Surrogate-model predictions

{"compound": "BeO", "space_group": "P63mc", "system": "Mo migration by the interstitial mechanism, wurtzite, charge +2", "method": "surrogate r²SCAN", "migration barrier [eV]": 2.05}
{"compound": "In2O3", "space_group": "Ia-3", "system": "Sr migration by the interstitial mechanism, bixbyite, charge +2", "method": "ML-r²SCAN", "migration barrier [eV]": 1.72}
{"compound": "baddeleyite (zirconium(IV) oxide)", "system": "Ni–Ba defect pair (Ni_i–Ba_Zr)", "method": "ML-predicted HSE", "pair binding energy (> 0 is attractive) for Ba_Zr^× + Ni_i^••• → (Ba_Zr-Ni_i)^••• [eV]": 0.4}
{"compound": "GeO2", "space_group": "P3121", "system": "B migration by the interstitial mechanism, α-quartz, charge +3", "method": "ML-predicted r²SCAN", "migration barrier [eV]": 0.83}
{"compound": "m-hafnium(IV) oxide", "system": "Si–Sc defect pair (Si_O–Sc_Hf)", "method": "ML-predicted HSE", "remark": "shallow levels aren't counted", "charge-state transition level (+1/+3) referenced to the VBM [eV]": 2.93}
{"compound": "wurtzite gallium mononitride", "system": "N–Li defect pair (N_i–Li_Ga)", "method": "surrogate HSE", "remark": "shallow levels aren't counted", "charge-state transition level (+1/+2) referenced to the VBM [eV]": 0.57}
{"compound": "cubic yttrium sesquioxide", "system": "Zr–Lu defect pair (Zr_Y–Lu_Y)", "method": "ML-estimated HSE", "remark": "shallow levels aren't counted", "charge-state transition level (-1/0) referenced to the VBM [eV]": 5.33}
{"compound": "diamond cubic elemental silicon", "system": "interstitial vanadium next to Sb at a substitutional site", "method": "surrogate HSE", "remark": "shallow levels aren't counted", "charge-state transition level (0/+1) referenced to the VBM [eV]": 0.95}
{"compound": "2H-moly disulfide", "space_group": "No. 194", "system": "Sn–N defect pair (Sn_Mo–N_S)", "method": "estimated HSE", "pair binding energy (> 0 is attractive) for N_S′ + Sn_Mo′′ → (N_S-Sn_Mo)′′′ [eV]": -0.75}
{"compound": "zinc-blende SiGe", "space_group": "F-43m", "system": "N on Si's site next to Sn on Ge's site, an ordered alloy", "method": "ML-estimated HSE", "pair binding energy (> 0 is attractive) for N_Si^• + Sn_Ge^× → (N_Si-Sn_Ge)^• [eV]": 0.47}
{"compound": "h-BN", "space_group": "P63/mmc", "system": "C on N's site next to P on N's site", "method": "estimated HSE", "remark": "shallow levels aren't counted", "charge-state transition level (-1/0) referenced to the VBM [eV]": 2.55}
{"compound": "beta-gallium sesquioxide", "system": "Sb–Cl defect pair (Sb_Ga–Cl_O)", "method": "ML-estimated HSE", "pair binding energy (> 0 is attractive) for Cl_O^• + Sb_Ga^•• → (Cl_O-Sb_Ga)^••• [eV]": -1.09}
{"compound": "zinc-blende cadmium(II) telluride", "system": "interstitial Cr (Cr_i) diffusion, +3 charge state", "method": "estimated r²SCAN", "migration barrier [eV]": 0.94}
{"compound": "wurtzite aluminium nitride", "system": "migration of the Mo_Al–V_Al pair, neutral", "method": "surrogate r²SCAN", "migration barrier [eV]": 3.11}
{"compound": "beta-trisilicon tetranitride", "space_group": "No. 176", "system": "Mn–Mn defect pair (Mn_Si–Mn_Si)", "method": "ML-HSE", "remark": "shallow levels aren't counted", "charge-state transition level (0/+1) referenced to the VBM [eV]": 0.87}
{"compound": "WS2", "space_group": "P63/mmc", "system": "Cl migration by the interstitial mechanism, bulk 2H, charge +1", "method": "surrogate HSE", "migration barrier [eV]": 0.95}
{"compound": "anatase titanium(IV) oxide", "space_group": "No. 141", "system": "P–As defect pair (P_Ti–As_O)", "method": "surrogate HSE", "pair binding energy (> 0 is attractive) for As_O^••••• + P_Ti^• → (As_O-P_Ti)^•••••• [eV]": 0.78}
{"compound": "HfZrO4", "space_group": "Pc", "system": "Na on Hf's site next to interstitial C, an ordered alloy", "method": "estimated HSE", "remark": "shallow levels aren't counted", "charge-state transition level (+1/+3) referenced to the VBM [eV]": 0.75}
{"compound": "α-Al2O3", "space_group": "R-3c", "system": "As on O's site next to Y on Al's site", "method": "surrogate HSE", "remark": "shallow levels aren't counted", "charge-state transition level (+2/+3) referenced to the VBM [eV]": 1.7}
{"compound": "zinc-blende indium monophosphide", "system": "P–B defect pair (P_In–B_In)", "method": "ML-estimated HSE", "pair binding energy (> 0 is attractive) for EF = Ev + Eg/2 [eV]": 0.02}
{"compound": "antiferrodistortive strontium titanium trioxide", "system": "Li–Ca defect pair (Li_Ti–Ca_Ti)", "method": "surrogate HSE", "pair binding energy (> 0 is attractive) for EF = Ev + Eg/2 [eV]": -0.39}
{"compound": "cubic boron monoarsenide", "system": "Li–Re defect pair (Li_i–Re_B)", "method": "ML-predicted HSE", "remark": "shallow levels aren't counted", "charge-state transition level (+2/+3) referenced to the VBM [eV]": 0.03}
{"compound": "rhombohedral perovskite lanthanum aluminium oxide", "system": "Re–O defect pair (Re_La–O_La)", "method": "estimated HSE", "remark": "shallow levels aren't counted", "charge-state transition level (-2/-1) referenced to the VBM [eV]": 3.44}
{"compound": "wurtzite ZnO", "space_group": "P63mc", "system": "Cu on Zn's site next to interstitial Cu", "method": "estimated HSE", "pair binding energy (> 0 is attractive) for Cu_Zn^× + Cu_i^• + e⁻ → (Cu_Zn-Cu_i)^× [eV]": 1.12}
{"compound": "cubic zinc telluride", "system": "Co–N defect pair (Co_i–N_Te)", "method": "ML-predicted HSE", "pair binding energy (> 0 is attractive) for neutral pair from neutral constituents [eV]": 2.73}
{"compound": "Si2N2O", "space_group": "Cmc21", "system": "interstitial F next to interstitial K", "method": "surrogate HSE", "pair binding energy (> 0 is attractive) for F_i′ + K_i′ → (F_i-K_i)′′ [eV]": 1.53}
{"compound": "4H-carborundum", "system": "P–In defect pair (P_Si–In_Si)", "method": "ML-predicted HSE", "pair binding energy (> 0 is attractive) for In_Si′ + P_Si^• → (In_Si-P_Si)^× [eV]": 0.51}
{"compound": "indium gallium zinc oxide", "space_group": "No. 10", "system": "Te–K defect pair (Te_O–K_Ga), compositionally ordered alloy", "method": "surrogate HSE", "remark": "shallow levels aren't counted", "charge-state transition level (0/+2) under the CBM [eV]": 1.56}
{"compound": "α-SnO", "space_group": "P4/nmm", "system": "As on O's site next to Br on O's site", "method": "estimated HSE", "pair binding energy (> 0 is attractive) for neutral pair from neutral constituents [eV]": 1}
{"compound": "periclase (magnesium monoxide)", "system": "Sc–Ag defect pair (Sc_Mg–Ag_Mg)", "method": "ML-estimated HSE", "remark": "shallow levels aren't counted", "charge-state transition level (+1/+2) referenced to the VBM [eV]": 0.37}
{"compound": "diamond-cubic germanium", "system": "interstitial Si (Si_i) diffusion, neutral", "method": "ML-HSE", "migration barrier [eV]": 0.68}
{"compound": "diamond (carbon)", "system": "Se–B defect pair (Se_C–B_C)", "method": "estimated HSE", "pair binding energy (> 0 is attractive) for p-type limit, EF = Ev [eV]": 2.94}